Provenance: each value below was estimated by a machine-learned model emulating the named method, and none was calculated or measured. Some random noise has been added.

Estimated HSE06 | one Br atom in place of a host O atom next to P at a site normally held by Hf in polar orthorhombic HfO2 (remark: all defects neutral) | binding energy | about 2.1 eV
Evaluating the relaxed adhesion energy (work per area to split the interface, minimized over which surface keeps the impurity) for Sb(0001) bonded to delafossite-type PdCoO2(01-12) with C at 2.00 monolayer coverage in between (remark: not checked against measurements) with estimated r2SCAN gives about 0.0 J/m².
Estimated HSE06 | H occupying one As site adjacent to Ag at a site normally held by Al in zinc-blende AlAs | pair binding energy (neutral charge states, negative if unbound) | about 1.6 eV
Based on estimated HSE06, the association energy (energy released on pairing, with all species neutral) for Ta occupying one In site with a single Zn vacancy as its nearest neighbour in crystalline InGaZnO4, with Ga and Zn ordered in rows is estimated at 3.7 eV.
For a system consisting of substitutional C on the Si site at the Si(111) face beneath a layer of YCu2 (relaxed from COD 2310298) (remark: an idealized interface), the estimated r2SCAN interfacial segregation energy is -0.2 eV.
Density functional theory with estimated r2SCAN puts the work of adhesion (energy per area to part the interface into relaxed surfaces, leaving the impurity where the energy is lower) for TaN-ended ε-Fe2N-type Ta2N(11-21) covered first with an amount of C equivalent to 1/3 ML and then with Ag(111) (remark: not checked against measurements) at 1.8 J/m2.
Based on estimated r2SCAN, the segregation energy (best interface site versus semiconductor bulk, negative values favour pile-up) for B on a host lattice site at the junction of HfGe and Si(001) (remark: an idealized interface) is estimated at -1.29 eV.
Density functional theory with estimated r2SCAN puts the relaxed work of separation for an overlayer of Mo(110) on SrO-ended cubic perovskite-type SrTiO3(001) with N impurities at 8.2e14 cm⁻² at the buried interface (remark: not checked against measurements) at about 1.0 J/m2.
Evaluating the pair binding energy for SiGe containing Al substituting for Ge and C on the Si sublattice as nearest neighbours (remark: all defects neutral) with estimated HSE06 gives about 0.6 eV.
Here the binding energy (energy released when two neutral defects form a neutral pair) for As at a site normally held by O with a single Li atom replacing Ce as its nearest neighbour in CeO2 (Fm-3m) is given by estimated HSE06 as 4.3 eV.
Method: estimated HSE06; property: pairwise binding energy; structure: the 1NN complex of Hf at an interstitial site with one Hf atom in an interstitial position in 3C-SiC (remark: all defects neutral); value: about 3.0 eV.
The interfacial work of separation (both surfaces relaxed, impurity retained by the one that binds it more strongly) that estimated r2SCAN+rVV10 assigns to Sb(0001) on B-type pentoxide-type Ta2O5(100) with 13.1 Cl atoms per square nanometre trapped beneath the film (remark: this method failed a lab check: a work of adhesion's change between two substrates) is 0.3 J/m2.
The predicted pairwise binding energy for one Au atom in an interstitial position with Be on the Zn sublattice as its nearest neighbour in zinc-blende ZnS (remark: all defects neutral), using estimated HSE06, is 0.86 eV.
The entry for Ag(111) deposited over a sheet density of 6.6e14 B atoms per cm² on B-type pentoxide-type Ta2O5(100) (remark: this method failed a lab check: a work of adhesion's change between two substrates) records the estimated r2SCAN+rVV10 work of adhesion (energy per area to part the interface into relaxed surfaces, leaving the impurity where the energy is lower) as about 0.98 J/m2.
Here the work of separation (relaxed separated slabs minus the joined interface, per unit area, with the impurity on its preferred side) for the Ir(111)/Ta2O5(111) (B-type pentoxide structure) interface with 2.0e14 N atoms per square centimetre (remark: this method failed a lab check: a work of adhesion's change between two substrates) is given by estimated r2SCAN+rVV10 as 1.2 J/m².
The estimated HSE06 data give the neutral-pair binding energy for one Co atom adsorbed on the sheet next to the Cr-on-W substitution in monolayer WSe2 as 2.0 eV.
